Estimates, from a fitted model

At room temperature, EuCd5As4 has an ML-estimated bandgap of 0.77 electron-volts.
At room temperature, K2In2Cu2Se5 (space group P-1, no. 2) has an ML-estimated bandgap of 2.02 electron-volts.
At room temperature, Cd4Sb2I2.82S0.18 has an ML-estimated bandgap of 1.89 electron-volts.